According to ML-r2SCAN with HSE06 band edges, an YZn contact on AlGaN$_2$(0001) (remark: this method failed a lab check) has a Schottky barrier height for electrons of 1.10 eV.
At the ML-r2SCAN with HSE06 band edges level, a Re$_2$P contact on CdTe(110) (remark: this method failed a lab check) shows a Schottky barrier height for electrons of 0.19 eV.